Within ML-r2SCANh, of the electrons alone, at long wavelengths, NiAu2Se4 (space group I41/a) is found to have a refractive index of 3.90.